Output of a DFT surrogate (not calculations):

Q: What does ML-r2SCAN+rVV10 with HSE06 band edges give for I4/mcm TlInTe2(110) on P-4m2 InGaAs2(100) [zincblende (110)]?
A: The valence offset (film less substrate) is -0.09 eV.

Task: estimate the ML-r2SCAN+rVV10 with HSE06 band edges result for rhombohedral Al₂O₃ (0001) with a SrHCl (001) overlayer.
Answer: valence offset (film less substrate) 0.38 eV

Q: What does ML-r2SCAN+rVV10 with HSE06 band edges give for rhombohedral BaTiO₃ (112̄0) with a ZnAs (010) overlayer?
A: The valence offset (film less substrate) is 3.14 eV.

Q: What does ML-r2SCAN+rVV10 with HSE06 band edges give for BiGaO₃ (100) with a tetragonal ZrO₂ (101) overlayer, lattice match 2?
A: The valence offset (film less substrate) is -0.86 eV.

Q: What does ML-r2SCAN+rVV10 with HSE06 band edges give for BaSnF₆ (011̄2) with a cubic BN (110) overlayer, lattice match 2?
A: The valence offset (film less substrate) is 4.04 eV.

Q: What does ML-r2SCAN+rVV10 with HSE06 band edges give for Ag₅SbS₄ (010) with a SrS₂ (112) overlayer, lattice match 2?
A: The valence offset (film less substrate) is 0.39 eV.

Task: estimate the ML-r2SCAN+rVV10 with HSE06 band edges result for DyCl₃ (010) with a NiTiO₃ (0001) overlayer (remark: 4f levels left out).
Answer: valence offset (film less substrate) 2.31 eV

Q: What does ML-r2SCAN+rVV10 with HSE06 band edges give for P63/mmc MoSe2(0001) on R-3m RbLaS2(0001)?
A: The valence offset (film less substrate) is -0.67 eV.

Task: estimate the ML-r2SCAN+rVV10 with HSE06 band edges result for KYSe₂ (101̄4) (R3̄m) with a ScAuSn (110) overlayer.
Answer: valence offset (film less substrate) 2.04 eV

Task: estimate the ML-r2SCAN+rVV10 with HSE06 band edges result for orthorhombic BaTiO₃ (100) with a NaBr (100) overlayer, lattice match 2.
Answer: valence offset (film less substrate) 1.00 eV

Q: What does ML-r2SCAN+rVV10 with HSE06 band edges give for AgAlO₂ (101̄0) with a WSe₂ (0001) overlayer?
A: The valence offset (film less substrate) is 1.43 eV.

Q: What does ML-r2SCAN+rVV10 with HSE06 band edges give for Ba₂ZrO₄ (001) with a Cu₂O (110) overlayer, lattice match 2?
A: The valence offset (film less substrate) is 1.72 eV.

Q: What does ML-r2SCAN+rVV10 with HSE06 band edges give for Hg₄As₂O (101) (I4/mmm) with a BeF₂ (101̄0) overlayer?
A: The valence offset (film less substrate) is -6.15 eV.

Task: estimate the ML-r2SCAN+rVV10 with HSE06 band edges result for F-43m ScNiBi(110) on F-43m InP(100).
Answer: valence offset (film less substrate) 1.16 eV

Task: estimate the ML-r2SCAN+rVV10 with HSE06 band edges result for ZnO (112̄0) with a RbSmO₂ (0001) overlayer (remark: 4f levels left out).
Answer: valence offset (film less substrate) 2.02 eV

Task: estimate the ML-r2SCAN+rVV10 with HSE06 band edges result for perovskite CaSnO₃ (010) with a MgS (100) overlayer, lattice match 2.
Answer: valence offset (film less substrate) 1.61 eV

Q: What does ML-r2SCAN+rVV10 with HSE06 band edges give for Ag₂O₃ (110) with a cubic GaN (110) overlayer?
A: The valence offset (film less substrate) is 0.44 eV.

Q: What does ML-r2SCAN+rVV10 with HSE06 band edges give for GdTaO₄ (010) with a cubic GeTe (100) overlayer (remark: 4f levels left out)?
A: The valence offset (film less substrate) is 4.23 eV.

Q: What does ML-r2SCAN+rVV10 with HSE06 band edges give for La₃TaO₇ (001) with a SnSb₂Te₄ (0001) overlayer?
A: The valence offset (film less substrate) is 1.55 eV.

Task: estimate the ML-r2SCAN+rVV10 with HSE06 band edges result for Fm-3m BaF2(111) on Pna21 CdP2(100).
Answer: valence offset (film less substrate) -4.91 eV

Q: What does ML-r2SCAN+rVV10 with HSE06 band edges give for F-43m InSb(110) on I4/mmm Ba2SnO4(001)?
A: The valence offset (film less substrate) is 2.42 eV.

Task: estimate the ML-r2SCAN+rVV10 with HSE06 band edges result for LaYO₃ (001) with a CdTe (110) overlayer.
Answer: valence offset (film less substrate) 1.44 eV

Task: estimate the ML-r2SCAN+rVV10 with HSE06 band edges result for SnSb₂Te₄ (0001) with an In₂Ge₂O₇ (010) overlayer.
Answer: valence offset (film less substrate) -2.74 eV

Task: estimate the ML-r2SCAN+rVV10 with HSE06 band edges result for hexagonal MoS₂ (0001) with a K₃P (0001) overlayer.
Answer: valence offset (film less substrate) 0.76 eV